W(110)/zinc blende-structured SiC(110) by ML-r2SCAN+rVV10 with HSE06 band edges → n-type Schottky barrier height 0.52 eV
H₁₄C₉N₄O₆ (space group P-1) by ML-r2SCAN, quasi-harmonic to first order → mean linear thermal expansion coefficient at room temperature from r2SCAN 20.6 ppm/°C
Ir(111)/MoN(0001) by ML-r2SCAN+rVV10 (remark: this method failed a lab check) → ideal work of separation 3.28 J/m2
Ir (space group Fm-3m), dilute Cu solute by ML-DFT (r2SCAN) → ΔH_sol (elemental solute reference) 0.48 eV
rhombohedral Pt₃Te₄(0001)/hexagonal InN(10-10) by ML-r2SCAN+rVV10 with HSE06 band edges (remark: this method failed a lab check) → n-type Schottky barrier height -0.62 eV
AcPd₅Si (space group P4/mmm), (211) surface by ML-RPBE → CO adsorption energy (RPBE) -1.34 eV
Si₁₋ₓSnₓ (x = 0.03125)/Si₀.₇₁₈₇₅Ge₀.₁₈₇₅Sn₀.₀₉₃₇₅ heterostructure on Si(110) by ML-HSE06+SOC (remark: this method failed a lab check) → conduction-band offset (Si₀.₇₁₈₇₅Ge₀.₁₈₇₅Sn₀.₀₉₃₇₅ minus Si₀.₉₆₈₇₅Sn₀.₀₃₁₂₅) -0.11 eV
CsZnBSF10 (space group P21/c) by ML-DFT (r2SCAN) → optical dielectric constant 2.03
Sr₂AsO₄Cl (space group C2/c), (110) surface, from the bulk band edges by ML-hybrid DFT (HSE06) → IP 7.90 eV
Na₇O₂(PO₄) (space group Pna2₁) by ML-hybrid DFT (HSE06) → estimated band-gap energy 3.84 eV
La₁₁N₁₂ (space group R3m) by ML-r2SCAN+rVV10 → compression modulus 108 GPa
amorphous Al–Si–Ti–O (22.2 at.% Al, 11.1 at.% Si, 3.7 at.% Ti and 63 at.% O) by ML-hybrid DFT (HSE06) (remark: a learned potential made the glass) → estimated bandgap with tail states 4.52 eV
amorphous Nb₀.₉Ti₀.₁O₂.₁N₀.₂₃ in contact with InAs by ML-r2SCAN with hybrid band edges (remark: a learned potential made the glass; this method failed a lab check) → conduction band discontinuity (Nb₀.₉Ti₀.₁O₂.₁N₀.₂₃ relative to InAs) 1.84 eV
hexagonal LaBr₃(10-10)/hexagonal WSe₂(0001) interface by ML-r2SCAN+rVV10 with HSE06 band edges → valence-band offset (LaBr₃ minus WSe₂) -2.65 eV
Al(111) on La-ended La2SiO5(010) (X1 oxyorthosilicate structure) by ML-r2SCAN+rVV10 with HSE06 band edges → n-type Schottky barrier height 1.71 eV
Sc₃SiS₂ (space group C2/m) by ML-DFT (r2SCAN) → shear modulus μ 64 GPa
CsY4Hf6CoTe3 (space group Pm) by ML-hybrid DFT (HSE06) → estimated band-gap energy 0.00 eV
CsLi2(SH)3 (space group P21/m) by ML-DFT (r2SCAN) → compression modulus 15.3 GPa
Pd (space group Fm-3m), dilute-limit In incorporation by ML-DFT (r2SCAN) → ΔH_sol (elemental solute reference) -2.00 eV
Sc₂Mg₂Rh (space group I4/mmm), (105) surface by ML-DFT (r2SCAN) → work function φ 3.63 eV
RbAmO₂ (space group R-3m), Amᵢ center by ML-r2SCAN with HSE06 band edges (remark: further charges may be stable) → ε(1+/0) − Ev 2.23 eV
ZrMo2O8 (space group Pnma) by ML-DFT (r2SCAN) → conduction-band effective mass 1.11 m₀
ScAsO₃ (space group P6₃22), single As ↔ Sc site swap, charge: 0 by ML-DFT (r2SCAN) → ΔE for site exchange of a nearby atom pair 2.61 eV
R-3c LaAlO3(10-14) on F-43m InP(110) by ML-r2SCAN+rVV10 with HSE06 band edges → valence-band offset (LaAlO₃ minus InP) -2.89 eV
Cs₂AgSbF₆ (space group Fm-3m), (110) surface by ML-r2SCAN+rVV10 → γ_surf 0.26 J/m2
SrCaTe₄ (space group P4/nbm) by ML-r2SCAN+rVV10 → shear modulus μ 23.0 GPa
amorphous GeAsSe (atomic ratio Ge:As:Se = 47:29:24) by ML-r2SCAN+D3 (remark: a learned potential made the glass) → per-atom formation energy -0.01 eV per atom
Si(111)–TiZn₂ interface by ML-r2SCAN with HSE06 band edges (remark: this method failed a lab check) → n-type Schottky barrier height 0.35 eV
ZnBi3SbSCl14 (space group P-1), (010) surface by ML-DFT (r2SCAN) → r2SCAN Ead(OH) 1.48 eV
AgSbSe (space group Pnma), (210) surface by ML-DFT (r2SCAN) → γ_surf 0.27 J/m2
TlAuSe₂ (space group P4/mbm) by ML-r2SCAN+rVV10 → estimated band-gap energy 0.00 eV
CaGa2P2 (space group R-3), temperature: 300 by ML-DFT (r2SCAN) → κL (avg., isotopically pure, 300 K, r2SCAN-BTE) 8.2 W/m·K